Calculated results with some random noise added

crystal, symmetry, system, method, remark, result
alpha-quartz O2Si, -, gallium-carbon pair (GaSi–CO), approximate DFT-HSE06, C_O–Ga_Si(-3) may not be converged; C_O–Ga_Si can rearrange into a lower defect, "association energy (C_{O}[−2] + Ga_{Si}[−1] ⇌ (C_{O}–Ga_{Si})[−3], positive = bound) -1.4 eV"
wurtzite AlN, P63mc, Mg on Al's site next to Sc on Al's site, approximate DFT-HSE06, -, "association energy (EF at midgap, positive = bound) 0 eV"
HfSiO4, I41/amd, vacancy of O next to interstitial H, approximate DFT-HSE06, -, "association energy (V_{O}[+2] + H_{i}[+1] ⇌ (V_{O}–H_{i})[+3], positive = bound) 0.04 eV"
OZn, -, tin-gallium pair (SnZn–GaZn), approximate DFT-HSE06, -, "association energy (Ga_{Zn}[+1] + Sn_{Zn}[+2] ⇌ (Ga_{Zn}–Sn_{Zn})[+3], positive = bound) -1.15 eV"
β-Ga2O3, -, oxygen-indium pair (O_{i}–In_{Ga}), approximate DFT-HSE06, -, "association energy (neutral defects, positive = bound) -0.26 eV"
alpha-Al2O3, R-3c, Ge on Al's site next to N on O's site, approximate DFT-HSE06, -, "association energy (Ge_{Al}[+1] + N_{O}[0] ⇌ (Ge_{Al}–N_{O})[+1], positive = bound) 0 eV"
Si, -, sulfur–vacancy pair (VSi–SSi), approximate DFT-HSE06, -, "association energy (S_{Si}[+1] + V_{Si}[0] ⇌ (S_{Si}–V_{Si})[+1], positive = bound) 2.14 eV"
4H-CSi, P6_3mc, vanadium-for-silicon substitution neighboring a germanium-for-silicon substitution, approximate DFT-HSE06, -, "association energy (neutral defects, positive = bound) 0.11 eV"
HfO4Zr, Pc, "hydrogen-magnesium pair (H_{i}–Mg_{Hf}), alloy in an ordered configuration", approximate DFT-HSE06, -, "association energy (Mg_{Hf}[−2] + H_{i}[−1] ⇌ (Mg_{Hf}–H_{i})[−3], positive = bound) 0.29 eV"
HfO2, Pca2_1, tantalum-scandium pair (TaHf–ScHf), approximate DFT-HSE06, some electrons of Sc_Hf–Ta_Hf(-8) may be the host's own; Sc_Hf–Ta_Hf(-8) may not be converged; some electrons of Ta_Hf(-5) may be the host's own; Ta_Hf(-5) may not be converged, "association energy (Sc_{Hf}[−1] + Ta_{Hf}[−5] + 2 e⁻ ⇌ (Sc_{Hf}–Ta_{Hf})[−8], positive = bound) -0.51 eV"
GaN, -, tin-aluminum pair (SnGa–AlGa), approximate DFT-HSE06, -, "association energy (EF at the VBM, positive = bound) -0.11 eV"
h-BN, -, oxygen-aluminum pair (ON–AlB), approximate DFT-HSE06, -, "association energy (Al_{B}[0] + O_{N}[0] ⇌ (Al_{B}–O_{N})[0], positive = bound) 2.35 eV"
zinc-blende InP, F-43m, Be on In's site next to C on P's site, approximate DFT-HSE06, -, "association energy (Be_{In}[−1] + C_{P}[−1] + h⁺ ⇌ (Be_{In}–C_{P})[−1], positive = bound) 0.02 eV"
Ge, -, nitrogen-carbon pair (NGe–CGe), approximate DFT-HSE06, -, "association energy (neutral defects, positive = bound) 0.6 eV"
rhombohedral AlLaO3, R-3c, vacancy-calcium pair (VLa–CaLa), approximate DFT-HSE06, the host may rearrange around Ca_La–v_La(0), "association energy (Ca_{La}[0] + V_{La}[0] ⇌ (Ca_{La}–V_{La})[0], positive = bound) 1.28 eV"
cubic In2O3, -, hydrogen-gallium pair (H_{i}–Ga_{In}), approximate DFT-HSE06, -, "association energy (Ga_{In}[0] + H_{i}[+1] ⇌ (Ga_{In}–H_{i})[+1], positive = bound) 0.19 eV"
tetragonal O3SrTi, I4/mcm, vacancy-magnesium pair (VO–MgTi), approximate DFT-HSE06, "sensitive to the host's soft mode; the perfect host can distort, which the reference lacks", "association energy (EF at midgap, positive = bound) 0.07 eV"
monoclinic O2Zr, P2_1/c, silicon-lanthanum pair (SiZr–LaZr), approximate DFT-HSE06, -, "association energy (La_{Zr}[−1] + Si_{Zr}[+1] ⇌ (La_{Zr}–Si_{Zr})[0], positive = bound) 0.61 eV"
GaInO4Zn, P2/m, "hafnium-hafnium pair (HfIn–HfIn), alloy in an ordered configuration", approximate DFT-HSE06, -, "association energy (neutral defects, positive = bound) 0.05 eV"
MgO, -, gallium-aluminum pair (GaMg–AlMg), approximate DFT-HSE06, -, "association energy (neutral defects, positive = bound) 1.8 eV"
molybdenite (MoS2), P6_3/mmc, vacancy-fluorine pair (VMo–FS), approximate DFT-HSE06, -, "association energy (F_{S}[+1] + V_{Mo}[−1] ⇌ (F_{S}–V_{Mo})[0], positive = bound) 1.98 eV"